Machine-learning estimates, not calculations

When substitutional Ta on the In site paired with the O_i defect at nearest-neighbour distance in zinc-blende InP is calculated with surrogate HSE06, the defect-pair binding energy for Ta_In(+1) + O_i(0) → Ta_In–O_i(+1) is 0.31 eV.
We ran estimated HSE06 on a nearest-neighbor pair of interstitial chlorine and substitutional aluminum on the copper sublattice in cuprite Cu2O and found that its pair binding energy at total charge -1 is 0.49 eV.
When N on C's site next to Te on C's site in C (Fd-3m) is calculated with estimated HSE06, the association energy for N_C(+1) + Te_C(+1) → N_C–Te_C(+2) is 0.83 eV.
We ran ML-estimated HSE06 on one Zr atom in place of a host In atom next to Re occupying one In site in bixbyite In2O3 and found that its binding energy (positive if they attract) (Re_In(+3) + Zr_In(+1) → Re_In–Zr_In(+4)) is -0.91 eV.
When the Ta-on-Sn substitution as a nearest neighbour of the Ti_Sn substitutional defect in tetragonal rutile SnO2 is calculated with surrogate HSE06, the stabilization energy of the pair in Ta_Sn(+1) + Ti_Sn(0) → Ta_Sn–Ti_Sn(+1) is 0.16 eV.
When the Ni interstitial and the Ge_Si substitutional defect side by side in 4H-SiC is calculated with ML-HSE06, the binding energy evaluated at mid-gap is 0.08 eV.
We ran ML-predicted HSE06 on the Y-on-Ga substitution next to O at an interstitial site in β-Ga2O3 and found that its stabilization energy of the pair in Y_Ga(0) + O_i(-2) → Y_Ga–O_i(-2) is 1.04 eV.
When a single Nb atom replacing Al in the first coordination shell of the Cu_i defect in θ-Al2O3 (C2/m) is calculated with estimated HSE06, the binding energy (positive if they attract) (Fermi level at the valence band's top) is -1.88 eV.
When an Ag atom occupying a Hf site paired with Nb at a Si site in hafnon, HfSiO4 is calculated with ML-HSE06, the pair binding energy at total charge -2 is 1.5 eV.
We ran surrogate HSE06 on one H atom in an interstitial position as a nearest neighbour of a single Ni interstitial in c-Si and found that its binding energy (positive if they attract) (Fermi level at the valence band's top) is 0.26 eV.
We ran ML-estimated HSE06 on the N_O-Si_Sr complex in tetragonal SrTiO3 and found that its complex binding energy with E_F at mid-gap is 0.48 eV.
When the 1NN complex of the Si vacancy with Te occupying one N site in beta-Si3N4 is calculated with surrogate HSE06, the binding energy of the neutral pair is 9.72 eV.